Q: What does ML-r2SCAN with HSE06 band edges give for a Baᵢ center in monoclinic barium gallium fluoride BaGaF₅ (space group P2₁) (remark: further charges may be stable)?
A: The transition level ε(0/1+) measured down from the CBM is 1.85 eV.

Q: What does ML-DFT-HSE06 give for a Sbᵢ center in hexagonal beryllium telluride (space group P6₃mc) (remark: further charges may be stable)?
A: The transition level ε(0/1+) measured down from the CBM is 2.06 eV.

Task: estimate the ML-DFT-HSE06 result for a C(O) center in tetragonal sodium nickel oxide Na₂NiO₂ (space group I4/mmm) (remark: further charges may be stable).
Answer: transition level ε(0/1+) measured down from the CBM 2.36 eV

Task: estimate the ML-r2SCAN+rVV10 with HSE06 band edges result for vanadium incorporated on the cadmium sublattice in hexagonal cadmium selenide (space group P6₃mc) (remark: further charges may be stable).
Answer: transition level ε(0/1+) measured down from the CBM 0.36 eV

Q: What does ML-DFT-HSE06 give for a Se(I) center in cubic cesium sodium erbium iodide Cs₂NaErI₆ (space group Fm3̄m) (remark: further charges may be stable; 4f levels left out)?
A: The transition level ε(0/1+) measured down from the CBM is 3.40 eV.

Task: estimate the ML-r2SCAN with HSE06 band edges result for a Cd(Ag) center in tetragonal silver aluminum sulfide (space group I4̄2d) (remark: further charges may be stable).
Answer: transition level ε(0/1+) measured down from the CBM 0.11 eV

Task: estimate the ML-DFT-HSE06 result for a F(O) center in rhombohedral strontium yttrium oxide Sr₇Y₂O₁₀ (space group R3̄m) (remark: further charges may be stable).
Answer: transition level ε(0/1+) measured down from the CBM 0.07 eV

Q: What does ML-r2SCAN with HSE06 band edges give for Sc vacancy in Sr2SbScO6 (space group P21/c) (remark: further charges may be stable)?
A: The transition level ε(0/1+) measured down from the CBM is 4.49 eV.